Estimates, from a fitted model

Columns: ML-estimated a-axis lattice constant [ångströms]; ML-estimated modulus of rigidity [gigapascals]; ML-estimated volume per atom [Å³]; ML-estimated Debye temperature θ_D [kelvin]
Ga1 La3 S7 Zn1 (P6$_3$, No. 173): 9.99, 29, 23.0, 280
K1 Mg1 P1 S4 (I$\bar{4}$, No. 82): 7.53, 11, 24.9, 250
B2 Pb2 Se5 (P4$_1$2$_1$2, No. 92): 8.48, 14, 23.1, 170
Co3 Ga2 Gd1 (P6/mmm, No. 191): 5.665, 71, 15.01, 380
Ni16 P7 Ti6 (Fm$\bar{3}$m, No. 225): 10.69, 80, 11.91, 430
KSmTe1.8Se0.2 (R-3m): 4.639, 18, 35.6, 190
Bi2 Eu1 Ni2 (I4/mmm, No. 139): 4.498, 22, 22.1, 160
Ni$_{0.4617}$Co$_{0.0513}$Fe$_{2.462}$O$_4$ (Fd$\bar{3}$m, No. 227): 8.08, 64, 10.38, 540
Al1 C4 Si1 V6 (P6$_3$/mmc, No. 194): 3.005, 140, 10.80, 720
Ca2 Ga1 O6 Sb1 (Fm$\bar{3}$m, No. 225): 6.93, 90, 11.42, 580
Gd3 S1 Se1 (Pm$\bar{3}$m, No. 221): 4.406, 36, 25.0, 220
F4 Li1 Ru1 (P3$_1$, No. 144): 6.281, 27, 11.41, 370
Cu2 La3 N3 Tl2 (I4/mmm, No. 139): 3.936, 38, 19.56, 230
Ir2 K1 (Fd$\bar{3}$m, No. 227): 7.82, 47, 18.90, 210
As12 Nd1 Ru4 (Im$\bar{3}$, No. 204): 8.48, 73, 18.07, 350
Ag1 As2 C2 K1 (P$\bar{3}$1c, No. 163): 6.69, 9, 27.3, 170